At the ML-r²SCAN level, cubic BaTm₂O₄ [Fd3̄m, cubic] (evaluated at temperature T = 300 K) shows a lattice thermal conductivity of a polycrystal with 100 nm grains of 4.7 W m⁻¹ K⁻¹.
At the ML-r²SCAN level, orthorhombic GdNaHgF₆ [Aea2, orthorhombic] shows a predicted a_V (lowest direct gap) of -0.52 eV.